Estimated by a model fitted to DFT

Within surrogate HSE06, the C_Si-Pt_Ge pair in SiGe, ordered as zinc blende (the real alloy is random) is found to have a binding energy (positive if they attract) (Fermi level at the valence band's top) of 0.39 eV.

A complex of Ta at a Hf site and a Ti_Hf substitution in ferroelectric orthorhombic HfO2 was studied in estimated HSE06, where its binding energy with pair and constituents neutral equals 1.26 eV.

Within ML-predicted HSE06, Ge on the C sublattice in the first coordination shell of the H interstitial in 4H-SiC (P63mc) is found to have a binding energy (positive if they attract) (Ge_C(0) + H_i(+1) → Ge_C–H_i(+1)) of 0.37 eV.

The O_As-Ta_Al complex in zinc-blende AlAs was studied in ML-predicted HSE06, where its energy released by the reaction O_As(0) + Ta_Al(+1) → O_As–Ta_Al(+1) equals 1.32 eV.

Within ML-predicted HSE06, the Li_i defect as a nearest neighbour of Se on the O sublattice in sinoite (Si2N2O) is found to have a neutral-state association energy of 0.75 eV.

Substitutional Si on the O sublattice next to a Zr atom occupying an Al site in α-Al2O3 was studied in ML-predicted HSE06, where its binding energy of the complex formed via Si_O(+6) + Zr_Al(+1) → Si_O–Zr_Al(+7) equals -2.02 eV.

Cl at an interstitial site with the Cu_i defect as its nearest neighbour in c-In2O3 was studied in surrogate HSE06, where its binding energy (positive if they attract) (Cl_i(+1) + Cu_i(+1) → Cl_i–Cu_i(+2)) equals -0.02 eV.

A complex of a F atom occupying an O site and Y in place of one Cu atom in cuprite Cu2O was studied in ML-predicted HSE06, where its neutral complex dissociation energy equals 1.7 eV.

Within estimated HSE06, the nearest-neighbour configuration of a vacancy on the S sublattice and substitutional Ge on the Mo site in molybdenite (MoS2) (P63/mmc) is found to have a binding energy (positive if they attract) (between neutral defects) of 0.67 eV.

The N interstitial directly beside interstitial Mn in rock-salt MgO was studied in ML-predicted HSE06, where its binding energy (positive if they attract) (Mn_i(+3) + N_i(+1) → Mn_i–N_i(+4)) equals -0.24 eV.

Within ML-HSE06, N on O's site next to interstitial C in alpha-quartz SiO2 (P3221) is found to have a binding energy (positive if they attract) (N_O(0) + C_i(+2) → N_O–C_i(+2)) of 2.68 eV.

Zr on Ga's site next to interstitial Cu in cubic GaAs was studied in surrogate HSE06, where its binding energy (positive if they attract) (Fermi level at mid-gap) equals -0.12 eV.

Within surrogate HSE06, a single Na atom replacing Al as a nearest neighbour of Al on the N sublattice in wurtzite AlN (P63mc) is found to have a charge-conserving binding energy for Al_N(+4) + Na_Al(-1) → Al_N–Na_Al(+3) of 5.62 eV.

Within ML-predicted HSE06, the As_Si-Co_i complex in diamond cubic Si (Fd-3m) is found to have a fixed-charge binding energy for As_Si(+1) + Co_i(0) + e⁻ → As_Si–Co_i(0) of 0.22 eV.

Within ML-predicted HSE06, a vacant N site beside Be in place of one Si atom in beta-Si3N4 is found to have a binding energy evaluated at the conduction band's bottom of -2.08 eV.

The Au_Ge-Zn_Ge pair in germanium was studied in estimated HSE06, where its binding energy of the neutral pair equals 0.98 eV.

Within ML-predicted HSE06, Sr occupying one Hf site adjacent to interstitial Cu in HfZrO4 (Pc) (an ordered alloy) is found to have a defect-pair binding energy for Sr_Hf(-2) + Cu_i(+2) → Sr_Hf–Cu_i(0) of 0.87 eV.

F on the O sublattice adjacent to interstitial C in anatase (TiO2) was studied in ML-HSE06, where its binding energy (positive if they attract) (between neutral defects) equals 0.4 eV.

Within ML-predicted HSE06, a complex of cadmium substituting for hafnium and phosphorus on the silicon site in hafnon (HfSiO4) is found to have an energy lowering upon pairing, Cd_Hf(0) + P_Si(+1) → Cd_Hf–P_Si(+1) of 0.27 eV.

The W_Zr-Zn_Zr complex in monoclinic ZrO2 was studied in ML-estimated HSE06, where its binding energy associated with W_Zr(+2) + Zn_Zr(-2) → W_Zr–Zn_Zr(0) equals 1.18 eV.

Within ML-estimated HSE06, a complex of a tin atom occupying a zinc site and a Co_i interstitial in zinc-blende ZnS (F-43m) is found to have a stabilization energy of the pair in Sn_Zn(0) + Co_i(-1) → Sn_Zn–Co_i(-1) of 1.14 eV.

Within estimated HSE06, Re on Sn's site next to interstitial Fe in rutile SnO2 is found to have a binding energy when E_F lies at the valence band's top of -2.72 eV.

Within ML-HSE06, B substituting for Sn next to La at a site normally held by Sn in romarchite (SnO) is found to have a binding energy (positive if they attract) (between neutral defects) of 1.01 eV.

The Zr-on-Ca substitution paired with Co at an interstitial site at nearest-neighbour distance in cubic CaF2 was studied in ML-predicted HSE06, where its binding energy for all-neutral constituents equals 0.93 eV.

A complex of substitutional Cu on the Ga sublattice and a missing Ga atom in β-Ga2O3 was studied in ML-predicted HSE06, where its binding energy (positive if they attract) (Cu_Ga(0) + v_Ga(0) → Cu_Ga–v_Ga(0)) equals 1.02 eV.

Within ML-predicted HSE06, substitutional P on the C site and one Na atom in an interstitial position side by side in C (Fd-3m) is found to have a binding energy (positive if they attract) (Fermi level at the conduction band's bottom) of 1.75 eV.

Ge on Ce's site next to Li on Ce's site in fluorite CeO2 was studied in surrogate HSE06, where its binding energy (positive if they attract) (Ge_Ce(-2) + Li_Ce(-3) → Ge_Ce–Li_Ce(-5)) equals -0.24 eV.

C substituting for N with Cu substituting for Ga as its nearest neighbour in wurtzite GaN was studied in ML-estimated HSE06, where its binding energy of the pair in charge state +2 equals 3.4 eV.

Within ML-HSE06, a nearest-neighbor pair of an In atom occupying a W site and F at a S site in 2H-WS2 (P63/mmc) is found to have a binding energy (attraction positive) for F_S(0) + In_W(-2) → F_S–In_W(-2) of 1.07 eV.

A Cl interstitial next to a Fe interstitial in zinc-blende GaP (F-43m) was studied in surrogate HSE06, where its neutral binding energy equals 0.82 eV.

Within ML-HSE06, the Fe_Ti-H_i pair in tetragonal SrTiO3 (I4/mcm) is found to have an energy released by the reaction Fe_Ti(0) + H_i(+1) → Fe_Ti–H_i(+1) of 0.14 eV.